Surrogate-model predictions

| crystal | method | remark | result |
|---|---|---|---|
| P42/mnm SnO2(100) on C2/m Sc2Si2O7(010) | surrogate r2SCAN+rVV10 | - | work of interfacial separation 0.9 J/m^2 |
| δ-NbN(100) deposited on Cu6Sn5(110) | surrogate r2SCAN+rVV10 | - | work of interfacial separation 1.4 J/m^2 |
| Nb(110) deposited on TaB(001) | surrogate r2SCAN+rVV10 | - | work of interfacial separation 4.6 J/m^2 |
| Pbcn W2C(010) on Pnma CoB(001) | surrogate r2SCAN+rVV10 | - | work of interfacial separation 5.1 J/m^2 |
| Rh(001) bonded to orthorhombic perovskite-type LaGaO3(100) | surrogate r2SCAN+rVV10 | this method failed a lab check: a work of adhesion's change between two substrates | work of separation (WoS) 1.9 J/m^2 |
| Pd3S(111) deposited on Mn2Au(001) | surrogate r2SCAN+rVV10 | - | work of interfacial separation 3.3 J/m^2 |
| Fddd TiGe2(111) on P6/mmm TiB2(10-11) | surrogate r2SCAN+rVV10 | - | work of interfacial separation 2.5 J/m^2 |
| Rb2Se(110) deposited on Bi2SiO5(100) | surrogate r2SCAN+rVV10 | - | work of interfacial separation 0.8 J/m^2 |
| SrTe(100) deposited on Y2GeO5(10-1) | surrogate r2SCAN+rVV10 | - | work of interfacial separation 1.1 J/m^2 |
| FeCo(110) deposited on CaPtO3(110) | surrogate r2SCAN+rVV10 | this method failed a lab check: work of separation | work of interfacial separation 3.2 J/m^2 |
| Fm-3m ThSe(100) on P63/mmc Ti(10-10) | surrogate r2SCAN+rVV10 | - | work of interfacial separation 2.4 J/m^2 |
| Fd-3m Pd13Te3(100) on Fm-3m NaI(100) | surrogate r2SCAN+rVV10 | this method failed a lab check: work of separation | work of interfacial separation 0.7 J/m^2 |
| Pm-3n W(100) on P2/c ScNbO4(110) | surrogate r2SCAN+rVV10 | this method failed a lab check: work of separation | work of interfacial separation 2.4 J/m^2 |
| AgMg(110) on KCl(001) (rock salt structure) | surrogate r2SCAN+rVV10 | this method failed a lab check: a work of adhesion's change between two substrates | work of separation (WoS) 0.3 J/m^2 |
| TmAu(111) deposited on BaMg2P2(10-11) | surrogate r2SCAN+rVV10 | this method failed a lab check: work of separation | work of interfacial separation 1.3 J/m^2 |
| Pm-3m LaPd3(100) on Imm2 Cu2GeTe3(010) | surrogate r2SCAN+rVV10 | - | work of interfacial separation 1.8 J/m^2 |